Estimated by a model fitted to DFT

When the (Pd_{Si}–Pt_{Si}) defect complex in diamond cubic silicon in Fd3̄m, no. 227 is calculated with surrogate hybrid DFT (HSE06), the Eb (isolated defects minus complex) for (Pd_{Si}-Pt_{Si})²⁻ from Pd_{Si}¹⁻ + Pt_{Si}¹⁻ is 1.02 eV.
When interstitial Fe next to interstitial Li in α-quartz SiO2 in P3221 is calculated with estimated hybrid DFT (HSE06), the Eb (isolated defects minus complex) for (Feᵢ-Liᵢ)³⁺ from Feᵢ²⁺ + Liᵢ¹⁺ is -1.74 eV.
We ran ML-predicted hybrid DFT (HSE06) on a carbon substitutional on oxygen neighboring the vanadium interstitial in cubic indium oxide (remark: shallow levels aren't counted) and found that its (8+/7+) defect level below the bottom of the conduction band is 1.77 eV.
We ran ML-estimated DFT (r2SCAN) on gold hopping between interstitial positions in wurtzite beryllium oxide (-1 charge state) and found that its migration barrier is 1.13 eV.
When the (C_{N}–Mo_{B}) defect complex in h-boron nitride in P6₃/mmc, no. 194 is calculated with ML-hybrid DFT (HSE06), the Eb (isolated defects minus complex) for (C_{N}-Mo_{B})¹⁺ from C_{N}⁰ + Mo_{B}¹⁺ is 2.37 eV.
When the (B_{Zr}–N_{O}) defect complex in m-zirconia is calculated with ML-hybrid DFT (HSE06) (remark: shallow levels aren't counted), the (3+/2+) defect level above the top of the valence band is 1.71 eV.
When hydrogen hopping between interstitial positions in rhombohedral lanthanum aluminate (-1 charge state) is calculated with estimated hybrid DFT (HSE06), the migration barrier is 0.89 eV.
We ran estimated hybrid DFT (HSE06) on the (Zn_{W}–Va_{W}) defect complex in 2H-tungsten diselenide (remark: shallow levels aren't counted) and found that its (1−/2−) defect level below the bottom of the conduction band is 0.68 eV.
When C on Mo's site next to N on S's site in 2H-MoS2 in P63/mmc is calculated with ML-predicted hybrid DFT (HSE06) (remark: shallow levels aren't counted), the acceptor ionization energy (0/1−) is 0.3 eV.
We ran ML-estimated hybrid DFT (HSE06) on the (I_{Si}–Nᵢ) defect complex in 4H-silicon carbide (remark: shallow levels aren't counted) and found that its (1−/2−) defect level above the top of the valence band is 3.03 eV.
When Fe migration by the interstitial mechanism in HfZrO4 in Pc (ordered ferroelectric, charge 0) is calculated with estimated hybrid DFT (HSE06), the migration barrier is 1.5 eV.
When the (Sn_{Al}–Zr_{Al}) defect complex in α-alumina is calculated with ML-predicted hybrid DFT (HSE06) (remark: shallow levels aren't counted), the (1−/2−) defect level above the top of the valence band is 7.46 eV.
We ran ML-predicted DFT (r2SCAN) on cobalt hopping between interstitial positions in garnet YAG (+2 charge state) and found that its migration barrier is 0.68 eV.
We ran ML-hybrid DFT (HSE06) on the (Si_{N}–Y_{Al}) defect complex in wurtzite aluminum nitride and found that its Eb (isolated defects minus complex) for neutral pair from neutral constituents is 0.24 eV.
We ran ML-predicted hybrid DFT (HSE06) on the (Ti_{La}–Zr_{La}) defect complex in hexagonal lanthanum oxide (remark: shallow levels aren't counted) and found that its (2+/1+) defect level above the top of the valence band is 3.89 eV.
When Ni migration by the interstitial mechanism in InGaAs2 in P-4m2 (ordered zinc-blende, charge +2) is calculated with ML-DFT (r2SCAN), the migration barrier is 0.59 eV.